Machine-learning estimates, not calculations

Calculations on a rutile IrO2 (101)/fluorite-type PtIn2 (111) stack with estimated r2SCAN+rVV10 yield an interface separation energy of 1.57 J m⁻².
With estimated r2SCAN+rVV10, we obtain for Pm-3m VTc(111) on Fm-3m LaSe(100) an interface separation energy of 2.18 J m⁻².
With estimated r2SCAN+rVV10, we obtain for a cubic ErAuSn (110)/orthorhombic Ca2SnO4 (101) stack an interface separation energy of 1.73 J m⁻².
With estimated r2SCAN+rVV10, we obtain for Fd-3m TiW(110) [bcc (110)] on R-3m Y2C(0001) an interface separation energy of 2.76 J m⁻².
With estimated r2SCAN+rVV10, we obtain for R-3c LaCuO3(11-20) on R-3c NdAlO3(10-14) (remark: this method failed a lab check: work of separation) an interface separation energy of 3 J m⁻².
Calculations on Pm-3m PbTiO3(100) on I-4 ZnIn2Se4(100) with estimated r2SCAN+rVV10 yield an interface separation energy of 0.32 J m⁻².
Calculations on a cubic MgAu (110)/stannite Cu2CdSnTe4 (001) stack with estimated r2SCAN+rVV10 (remark: this method failed a lab check: work of separation) yield an interface separation energy of 0.85 J m⁻².
With estimated r2SCAN+rVV10, we obtain for a hexagonal VP (10-10)/tetragonal SrO2 (001) stack (remark: this method failed a lab check: work of separation) an interface separation energy of 0.72 J m⁻².
With estimated r2SCAN+rVV10, we obtain for a hexagonal Ta2GaC (0001)/cubic MgS (100) stack (remark: this method failed a lab check: work of separation) an interface separation energy of 1.62 J m⁻².
With estimated r2SCAN+rVV10, we obtain for a cubic Rb2S (110)/cubic Dy2O3 (110) stack an interface separation energy of 0.88 J m⁻².
Calculations on an orthorhombic PtSi (101)/CsCl-type YbPd (111) stack with estimated r2SCAN+rVV10 yield an interface separation energy of 3.06 J m⁻².
Calculations on a monoclinic MnPS3 (001)/cubic Cs2PtCl6 (100) stack with estimated r2SCAN+rVV10 yield an interface separation energy of 0.14 J m⁻².
With estimated r2SCAN+rVV10, we obtain for a cubic MgAu (100)/cubic LiCl (100) stack (remark: this method failed a lab check: work of separation) an interface separation energy of 0.38 J m⁻².
Calculations on a δ-ZnCl2 (010)/tetragonal PtS (110) stack with estimated r2SCAN+rVV10 yield an interface separation energy of 0.65 J m⁻².
Calculations on a cubic LaNi2 (100)/cubic HfB12 (100) stack with estimated r2SCAN+rVV10 yield an interface separation energy of 4.29 J m⁻².
Calculations on an orthorhombic TiGe2 (010)/cubic KCl (100) stack with estimated r2SCAN+rVV10 (remark: this method failed a lab check: work of separation) yield an interface separation energy of 0.31 J m⁻².